ML-r²SCAN and r²SCAN+rVV10 gives ZrAs3 (P21/m) a refractive index of 4.5.
ML-r²SCAN gives RbBaPO4 (Pnma) a refractive index of 1.7.
ML-HSE gives Hg3H2As2O8 (C2/c) a refractive index of 1.9.
ML-HSE predicts that Ba2Ti13O22 (P21) has a refractive index of 2.5.
ML-HSEsol, of the electrons alone, at long wavelengths gives In2AlBiP3H3 (Cmc21) a refractive index of 2.8.
ML-r²SCAN and r²SCAN+rVV10 gives Cd7I12 (P2/m) a refractive index of 2.2.
ML-HSE gives C19H16N2 (P-1) a refractive index of 1.7.
ML-HSE predicts that LaMgSc5O10 (P21/c) has a refractive index of 2.0.
ML-HSE gives Li4P2S7 (C2/c) a refractive index of 2.0.
ML-r²SCAN and HSE06 predicts that BaCaCuO3 (C2/m) has a refractive index of 2.1.
ML-r²SCAN+rVV10 and HSE06 gives Ni(HfH4N2S)2(SHfN)2 (P63) a refractive index of 2.3.
ML-r²SCAN gives Zn4OF6 (P212121) a refractive index of 1.64.
ML-r²SCAN predicts that NaZn2AlSe4 (I-42m) has a refractive index of 2.3.
ML-HSE gives Ba6Co5O15 (R32) a refractive index of 2.2.
ML-HSE predicts that BaSr2CaSe4 (P2/m) has a refractive index of 2.2.
ML-r²SCAN predicts that In2SiO4(CO3) (P-1) has a refractive index of 1.8.
ML-r²SCANh, of the electrons alone, at long wavelengths gives Ru2PoO6 (Pnma) a refractive index of 3.4.
ML-r²SCAN, of the electrons alone, at long wavelengths predicts that Ra5Bi2O2 (Ima2) has a refractive index of 2.8.
ML-PBE0, of the electrons alone, at long wavelengths gives CsReS4 (Cmc21) a refractive index of 2.1.
ML-r²SCAN gives ReO(AsO4) (P4/n) a refractive index of 2.1.
ML-HSE gives Hg3Ga3TaSi2O14 (P321) a refractive index of 1.9.
ML-r²SCAN and r²SCAN+rVV10 predicts that Rb10Ca6Pd5Pb4Cl40 (C2/m) has a refractive index of 1.8.
ML-r²SCAN+rVV10 and HSE06 gives RuSi4O4F6 (P-1) a refractive index of 1.55.
ML-HSE06, of the electrons alone, at long wavelengths predicts that GeRu4SiO7(BO3)2 (P1) has a refractive index of 2.3.